Estimated by a model fitted to DFT

surrogate r²SCAN+rVV10 gives tetragonal Nb3B2(100) grown on CsCl-type TiRe(110) a work per unit area to separate the interface into two free surfaces of 5.2 J/m².

surrogate r²SCAN+rVV10 gives tetragonal SrWO4(001) grown on cubic Cu3NbSe4(100) a work per unit area to separate the interface into two free surfaces of 0.6 J/m².